Throughout this document, values are a machine-learned model's estimates of what the named functional would produce, not calculations or measurements. Some random noise has been added.

The estimated DFT-HSE06 prediction for the binding energy of the complex (positive if bound) for neutral defects of a defect pair of Si-site Sr and Si-site Bi (SrSi–BiSi) in 3C-SiC is about 1.3 eV.
Note on the Ti interstitial at the buried interface of Zr-covered Si(111) (remark: an idealized interface): interfacial segregation energy with estimated DFT-r2SCAN is about -2.7 eV.
Turning to the vacancy-B pair (V_In–B_Ga) in CuAu-I ordered InGaAs₂ (ordered alloy phase), the estimated DFT-HSE06 association energy (neutral defects, > 0 is attractive) amounts to -0.14 eV.
The predicted binding energy (positive if they attract) (between neutral defects) for a vacancy of Hf next to Sr on Hf's site in HfZrO4 (Pc, an ordered alloy), using estimated DFT-HSE06, is 0.7 eV.
The estimated DFT-HSE06 value of the pair binding energy for neutral defects (positive = bound) for the Pt-B pair (Pt(i)–B(i)) in 3C-SiC (#216) is about 2.7 eV.
In this work, the relaxed separation work (lower of the values for leaving the impurity on the film or on the substrate) for a layer of TiN(001) on a substrate of quartz-type SiO2(0001) with N at 10.7 atoms per nm² sandwiched between them (remark: not checked against measurements) at the estimated DFT-r2SCAN level is 0.1 J m⁻².
The estimated DFT-r2SCAN functional places the relaxed interfacial work of separation for Ag(111)/ReB2(11-20) with O at 0.85 monolayer coverage between film and substrate (remark: not checked against measurements) at 0.7 J m⁻².
The entry for a layer of Pb(111) on a substrate of Al-terminated Ti2AlC(0001) with P at 2.8 atoms per nm² sandwiched between them (remark: not checked against measurements) records the estimated DFT-r2SCAN work of separation (relaxed, with the impurity staying on whichever surface gives the lower energy) as about 0.44 J m⁻².
In this work, the interfacial segregation energy for the Ag_i defect located at the Si(100)/CaAl2 (relaxed from COD 1010450) boundary (remark: an idealized interface) at the estimated DFT-r2SCAN level is -2.4 eV.
For the dopant segregation energy (positive if the dopant prefers the semiconductor interior to every interface site) for an extra W atom between lattice sites at the interface that Si(110) forms with Au (remark: an idealized interface), the estimated DFT-r2SCAN value is -1.19 eV.
In estimated DFT-HSE06, the pair binding energy (neutral defects, > 0 is attractive) associated with a pair made of an As dopant on an Y site and a Si dopant on an O site in cubic Y₂O₃ is 5.76 eV.
The entry for Cd on the Si site paired with C on the Si site (Cd_Si–C_Si) in zinc-blende Si0.5Ge0.5 (an ordered alloy) records the estimated DFT-HSE06 association energy (neutral pair from neutral constituents, isolated defects minus complex) as about 0.13 eV.
This section concerns Te occupying one Si site at the plane of contact between WGe2 and Si(110) (remark: an idealized interface), whose best-site segregation energy (interface minus semiconductor interior) in estimated DFT-r2SCAN is -1.58 eV.
